* EuTeO4Cl [C2/m, #12]: ML-r²SCAN ionic contribution to the dielectric constant 7
* ZnSbPO6 [Cm, #8]: ML-r²SCAN ionic contribution to the dielectric constant 6